Please note that all values here are machine-learned estimates of the indicated method's results, not actual calculations or measurements. Some random noise has been added.

The short answer is that the ML-estimated r2SCAN relaxed adhesion energy (work per area to split the interface, minimized over which surface keeps the impurity) for Bi(0001) in contact with SiO2(110) (rutile structure) across an interface containing Si at an areal density of 8.7 nm^-2 (remark: not checked against measurements) is 0.5 J/m2.
Using ML-estimated r2SCAN, we find that the relaxed film-substrate work of separation for the Ti(0001)/WC-ended ζ-Fe2N-type W2C(110) interface after the addition of 8.8 F atoms per square nanometre (remark: not checked against measurements) is 3.0 J/m².
The ML-estimated r2SCAN+rVV10 prediction for the relaxed work of separation (impurity left on the energetically preferred surface) of TiN(001) deposited over 12.5 S atoms per square nanometre on WC-ended ζ-Fe2N-type W2C(110) (remark: this method has passed no lab check, and failed one on pairs that react) is 1.2 J/m².
Q: What is the ML-estimated r2SCAN+rVV10 work of separation after relaxation for Pb(001) bonded to Al-ended 211 MAX-type Ti2AlN(0001) with 9.5e14 atoms/cm² of F in between (remark: this method has passed no lab check, and failed one on pairs that react)? A: 0.6 J/m2.
For a system consisting of the Au(001)-on-TaN-ended Ta2N(10-11) (ε-Fe2N structure) interface carrying Mg at a dose of 4.9e14 cm^-2 (remark: not checked against measurements), the ML-estimated r2SCAN work of separation (relaxed, with the impurity staying on whichever surface gives the lower energy) is about 2.1 J/m2.
For the Na(110)-on-N-ended TaN(11-21) (ε-TaN structure) interface carrying a sheet density of 8.6e14 C atoms per cm² (remark: this method has passed no lab check, and failed one on pairs that react), ML-estimated r2SCAN+rVV10 gives the relaxed separation work (lower of the values for leaving the impurity on the film or on the substrate) as 1.32 J/m2.
Estimated work of adhesion (energy per area to part the interface into relaxed surfaces, leaving the impurity where the energy is lower) for the interface between Pt(111) and rutile-type GeO2(110) containing 0.42 ML of S (remark: not checked against measurements) (ML-estimated r2SCAN): 0.13 J/m2.
The ML-estimated r2SCAN+rVV10 prediction for the impurity-modified work of separation of an interface holding B at 11.8 atoms per nm² between Zr(0001) and Hf-ended HfB2(0001) (aluminium diboride structure) (remark: this method has passed no lab check, and failed one on pairs that react) is 5.4 J/m2.
Note that the ML-estimated r2SCAN work of separation for an interface holding P at 1/4 monolayer coverage between Cr(110) and Ni2Si(100) (Co2Si structure) (remark: not checked against measurements) is about 2.76 J/m2.
